Estimates, from a fitted model

Columns: ML-estimated atomic volume Ω [Å^3]; ML-estimated thermal conductivity [W/(cm K)]; ML-estimated melting point T_m [K]
Cs4Te5Se17 is 33.1 0.0052 680
AgGaCd3Y2Se8 is 25.4 0.0066 1300
Cu2In2Cd3S2O5 is 15.23 0.0272 1400
Pt3Ag4K2C12O24 is 15.01 0.0160 730
CrCsH4O2F4 is 12.67 0.0104 670
Cu2V2SrO8 is 12.98 0.0206 1400
CuB2H14O2 is 8.76 0.0213 330
Sc2CF2 is 12.69 0.075 2000